Learned estimates of DFT results for known or invented materials

tetragonal Sr5TeSe4 (space group #87), at 300 K; ML-r2SCAN+rVV10; 90% thermal conductivity accumulation frequency: 108 cm^-1
orthorhombic Sr2RhF6 (space group #58), at 300 K; ML-r²SCAN; 90% thermal conductivity accumulation frequency: 125 cm^-1
cubic silver bromide (space group #225), at 300 K; ML-r2SCAN+rVV10; 90% thermal conductivity accumulation frequency: 106 cm^-1
rhombohedral BiScSe3 (space group #160), at 300 K; ML-r2SCAN+rVV10; 90% thermal conductivity accumulation frequency: 93 cm^-1
tetragonal DyCuHgGeS4 (space group #82), at 300 K; ML-r²SCAN; 90% thermal conductivity accumulation frequency: 116 cm^-1
orthorhombic Mn(N2H4)(SO4) (space group #56), at 300 K; ML-r²SCAN; 90% thermal conductivity accumulation frequency: 148 cm^-1
KMnO2 (space group C2/m), at 300 K; ML-r2SCAN+U; 90% thermal conductivity accumulation frequency: 338 cm^-1
rhombohedral MgTi2SnO6 (space group #146), at 300 K; ML-r²SCAN; 90% thermal conductivity accumulation frequency: 204 cm^-1
Sr3Ca3Al2S8Br2 (space group P63mc), at 300 K; ML-r2SCAN+rVV10; 90% thermal conductivity accumulation frequency: 147 cm^-1
monoclinic HgMnGaCl6 (space group #15), at 300 K; ML-r²SCAN; 90% thermal conductivity accumulation frequency: 99 cm^-1
trigonal LaPdSbO6 (space group #149), at 300 K; ML-r2SCAN+U; 90% thermal conductivity accumulation frequency: 193 cm^-1
cubic La2FeAsO6 (space group #225), at 300 K; ML-r2SCAN+U; 90% thermal conductivity accumulation frequency: 313 cm^-1
triclinic Ca23USb9N8 (space group #2), at 300 K; ML-r2SCAN+rVV10; 90% thermal conductivity accumulation frequency: 202 cm^-1
triclinic ZnGa2Te2O2 (space group #1), at 300 K; ML-r2SCAN+rVV10; 90% thermal conductivity accumulation frequency: 87 cm^-1
monoclinic SrLi(PO4)Ge2 (space group #14), at 300 K; ML-r2SCAN+U; 90% thermal conductivity accumulation frequency: 171 cm^-1
tetragonal Sr3AlO4F (space group #140), at 300 K; ML-r²SCAN; 90% thermal conductivity accumulation frequency: 406 cm^-1
tetragonal Ba8Bi4O17 (space group #107), at 300 K; ML-r²SCAN; 90% thermal conductivity accumulation frequency: 291 cm^-1
monoclinic Co2IrGeO6 (space group #14), at 300 K; ML-r²SCAN; 90% thermal conductivity accumulation frequency: 167 cm^-1
monoclinic ZnInAuSe2S2 (space group #5), at 300 K; ML-r²SCAN; 90% thermal conductivity accumulation frequency: 69 cm^-1
orthorhombic GaFe3TiS8 (space group #38), at 300 K; ML-r²SCAN; 90% thermal conductivity accumulation frequency: 123 cm^-1
monoclinic Ca2MgMoO6 (space group #14), at 300 K; ML-r²SCAN; 90% thermal conductivity accumulation frequency: 224 cm^-1
Mg2GeSiP4 (space group I-4), at 300 K; ML-r2SCAN+rVV10; 90% thermal conductivity accumulation frequency: 147 cm^-1
orthorhombic ZnLaON (space group #26), at 300 K; ML-r²SCAN; 90% thermal conductivity accumulation frequency: 183 cm^-1
orthorhombic K2CuTaS4 (space group #70), at 300 K; ML-r2SCAN+rVV10; 90% thermal conductivity accumulation frequency: 129 cm^-1